# Surrogate-model predictions for real and hypothetical materials (not simulated directly)

ML-r2SCAN gives the (001) face of Be2 In1 N5 Si2 (space group C2, no. 5) an ionization energy of 5.2 eV.
ML-HSE06 gives substitutional Fe on the Ga site in Al1 Ga1 N2 (space group Pmc2_1, no. 26) (remark: further charges may be stable) an acceptor ionization energy (0/-1) of 3.2 eV.
ML-r²SCAN+rVV10 predicts that Cu1 In1 Te3 Ti1 (space group Cmcm, no. 63) has a bulk modulus B of 39 GPa.
ML-r²SCAN+rVV10 predicts that triclinic HZO(110) [baddeleyite (110)] on Hf2Ge(211) (remark: this method failed a lab check) has a work of separation per unit area of 2.2 J/m2.